ML-DFT (r2SCAN) predicts that Fe$_{42}$Co$_{38}$Cu$_{13}$Al$_{7}$ amorphous alloy (remark: a learned potential made the glass; the modulus is about 15% above a fully relaxed glass's) has a Young modulus of 145 GPa. ML-r²SCAN+rVV10 predicts that amorphous 48.8HfO$_{2}$-19Al$_{2}$O$_{3}$-28.6ZrO$_{2}$-3.6SiO$_{2}$ (mol%) (remark: a learned potential made the glass) has a Young modulus of 146 GPa. ML-r²SCAN+rVV10 gives a-H$_{54}$Co$_{30}$N$_{16}$ (ρ = 2.270 g/cm³) (remark: a learned potential made the glass) a Young modulus of 149 GPa. ML-DFT (r2SCAN) predicts that amorphous Mo51Al49 (remark: a learned potential made the glass; the modulus is about 15% above a fully relaxed glass's) has a Young modulus of 164 GPa. ML-r²SCAN+rVV10 gives amorphous 36.1Ta$_{2}$O$_{5}$-53.1PbO-10.9GeO$_{2}$ (mol%) (remark: a learned potential made the glass) a Young modulus of 53 GPa. ML-DFT (r2SCAN) predicts that Fe$_{25}$B$_{32}$Co$_{34}$Ta$_{9}$ amorphous alloy (remark: a learned potential made the glass; the modulus is about 15% above a fully relaxed glass's) has a Young modulus of 212 GPa. ML-r²SCAN+rVV10 gives a-Si$_{79}$N$_{21}$ (ρ = 2.385 g/cm³) (remark: a learned potential made the glass) a Young modulus of 132 GPa. ML-r²SCAN+rVV10 predicts that amorphous Sr48Na36P16 oxide (remark: a learned potential made the glass) has a Young modulus of 48.5 GPa. ML-DFT (r2SCAN) predicts that a-C$_{76}$Ti$_{15}$P$_{9}$ (remark: a learned potential made the glass; the modulus is about 15% above a fully relaxed glass's) has a Young modulus of 168 GPa. ML-r²SCAN+rVV10 gives amorphous Zr17Si4Se79 (remark: a learned potential made the glass) a Young modulus of 20.0 GPa. ML-r²SCAN+rVV10 gives a-Al$_{0.43}$Si$_{0.31}$B$_{0.26}$O$_{0.916}$N$_{0.493}$ (remark: a learned potential made the glass) a Young modulus of 136 GPa. ML-r²SCAN+rVV10 gives amorphous Hf89Ni11 oxynitride with 25% N (remark: a learned potential made the glass) a Young modulus of 157 GPa. ML-r²SCAN+rVV10 gives amorphous Si63Au29Sr8 oxide (remark: a learned potential made the glass) a Young modulus of 58 GPa. ML-r²SCAN+rVV10 gives amorphous Sn4S96 (remark: a learned potential made the glass) a Young modulus of 10.6 GPa. ML-r²SCAN+rVV10 gives amorphous 63.8La$_{2}$O$_{3}$-27.6SrO-8.6Al$_{2}$O$_{3}$ (mol%) (remark: a learned potential made the glass) a Young modulus of 73 GPa. ML-r²SCAN+rVV10 predicts that amorphous 45.8B$_{2}$O$_{3}$-20.8Al$_{2}$O$_{3}$-33.3SiO$_{2}$ (mol%) (remark: a learned potential made the glass) has a Young modulus of 47.9 GPa. ML-r²SCAN+rVV10 gives amorphous 72.4ZrO$_{2}$-14.9La$_{2}$O$_{3}$-12.6TiO$_{2}$ (mol%) (remark: a learned potential made the glass) a Young modulus of 117 GPa. ML-r²SCAN+rVV10 gives a-Si$_{51}$Nb$_{19}$H$_{22}$Hf$_{8}$ (ρ = 1.902 g/cm³) (remark: a learned potential made the glass) a Young modulus of 100 GPa. ML-r²SCAN+rVV10 gives amorphous N44P30La26 oxide (remark: a learned potential made the glass) a Young modulus of 51.5 GPa. ML-r²SCAN+rVV10 predicts that amorphous 39.9Al$_{2}$O$_{3}$-30.8ZrO$_{2}$-19.6HfO$_{2}$-9.8SiO$_{2}$ (mol%) (remark: a learned potential made the glass) has a Young modulus of 143 GPa. ML-r²SCAN+rVV10 predicts that amorphous Li54Co28Mo18 oxide (remark: a learned potential made the glass) has a Young modulus of 70 GPa. ML-r²SCAN+rVV10 predicts that amorphous 68.6Sc$_{2}$O$_{3}$-21.9Nb$_{2}$O$_{5}$-9.5WO$_{3}$ (mol%) (remark: a learned potential made the glass) has a Young modulus of 119 GPa. ML-r²SCAN+rVV10 gives amorphous Ga13S9Se42Te36 (remark: a learned potential made the glass) a Young modulus of 20.1 GPa. ML-r²SCAN+rVV10 gives amorphous 85ZrO$_{2}$-13GeO$_{2}$-2TiO$_{2}$ (mol%) (remark: a learned potential made the glass) a Young modulus of 131 GPa. ML-r²SCAN+rVV10 gives amorphous 29.3Ga$_{2}$O$_{3}$-57.1SnO$_{2}$-13.6In$_{2}$O$_{3}$ (mol%) (remark: a learned potential made the glass) a Young modulus of 124 GPa. ML-r²SCAN+rVV10 gives a-Si$_{0.89}$La$_{0.11}$O$_{0.323}$N$_{1.081}$ (remark: a learned potential made the glass) a Young modulus of 185 GPa. ML-r²SCAN+rVV10 gives a-Si$_{13}$Zr$_{12}$Se$_{75}$ (remark: a learned potential made the glass) a Young modulus of 16.4 GPa. ML-DFT (r2SCAN) predicts that Fe$_{47}$W$_{31}$Ta$_{14}$B$_{8}$ amorphous alloy (remark: a learned potential made the glass; the modulus is about 15% above a fully relaxed glass's) has a Young modulus of 176 GPa. ML-r²SCAN+rVV10 predicts that amorphous Si53Sn27Ge11In9 oxide (remark: a learned potential made the glass) has a Young modulus of 72 GPa. ML-r²SCAN+rVV10 gives amorphous 78SnO$_{2}$-22HfO$_{2}$ (mol%) (remark: a learned potential made the glass) a Young modulus of 133 GPa. ML-r²SCAN+rVV10 predicts that amorphous Lu60B40 oxynitride with 21% N (remark: a learned potential made the glass) has a Young modulus of 102 GPa. ML-DFT (r2SCAN) predicts that Co$_{63}$W$_{16}$B$_{11}$C$_{10}$ amorphous alloy (remark: a learned potential made the glass; the modulus is about 15% above a fully relaxed glass's) has a Young modulus of 191 GPa.